Estimates for ideal, clean interfaces

ML-r2SCAN+rVV10 predicts that R-3m Y2C(10-14) on Pm-3n V3Si(100) has an ideal work of separation of 2.6 J/m2.

ML-r2SCAN+rVV10 gives barium metasilicate (001) [P2_12_12_1] on top of aluminum fluoride (0001) [R-3c] an ideal work of separation of 0.6 J/m2.

ML-r2SCAN+rVV10 predicts that Mo3Ge(100) [Pm-3n] on top of magnesium scandium sulfide (100) [Fd-3m] (remark: this method failed a lab check: work of separation) has an ideal work of separation of 1.5 J/m2.

ML-r2SCAN+rVV10 gives orthorhombic perovskite-type lanthanum scandate (001) covered by calcium(111) (remark: this method failed a lab check: a work of adhesion's change between two substrates) an ideal work of separation of 1.2 J/m2.

ML-r2SCAN+rVV10 predicts that Ta2Te3(20-1) [C2/m] on top of cesium dichloroiodide (10-11) [R-3m] (remark: this method failed a lab check: work of separation) has an ideal work of separation of 0.2 J/m2.

ML-r2SCAN+rVV10 gives scandium dodecaboride (111) [Fm-3m] on top of Ta2AlC(0001) [P6_3/mmc] an ideal work of separation of 8 J/m2.

ML-r2SCAN+rVV10 gives P42/mnm MoO2(101) on Cmcm YSi(010) an ideal work of separation of 2.9 J/m2.

ML-r2SCAN+rVV10 gives phosphorus(010) [Cmce] on top of copper tantalum sulfide (110) [P-43m] an ideal work of separation of 0.5 J/m2.

ML-r2SCAN+rVV10 predicts that ZrPtGe(001) [Pnma] on top of praseodymium dihydride (111) [Fm-3m] has an ideal work of separation of 2.6 J/m2.

ML-r2SCAN+rVV10 predicts that sodium(110) [Im-3m] on top of calcium(110) [Fm-3m] has an ideal work of separation of 0.6 J/m2.

ML-r2SCAN+rVV10 predicts that diplatinum silicide (112) [I4/mmm] on top of yttrium scandate (001) [Pnma] (remark: this method failed a lab check: work of separation) has an ideal work of separation of 1.8 J/m2.

ML-r2SCAN+rVV10 gives Cmcm BaPd(010) on R-3m Sb2Te3(0001) (remark: this method failed a lab check: work of separation) an ideal work of separation of 1.1 J/m2.

ML-r2SCAN+rVV10 gives carbon(001) (diamond type) covered by nickel monoaluminide (110) (remark: this method failed its lab check) an ideal work of separation of 3.4 J/m2.

ML-r2SCAN+rVV10 predicts that Fm-3m LuS(100) on P63/mmc Ta4AlC3(0001) has an ideal work of separation of 2.3 J/m2.

ML-r2SCAN+rVV10 gives Bi2Al4O9(001) [Pbam] on top of copper tantalum selenide (100) [P-43m] an ideal work of separation of 0.6 J/m2.

ML-r2SCAN+rVV10 predicts that silica(100) (rutile type) covered by lithium(110) (remark: this method failed a lab check: a work of adhesion's change between two substrates) has an ideal work of separation of 1.1 J/m2.